crystal & symmetry & method & mean vibrational frequency [cm^-1] \\
\hline
Li2NbO9Se2 & I4cm & ML-r2SCAN+U & 397 \\
BiMnO5As & P21/c & ML-r2SCAN+U & 344 \\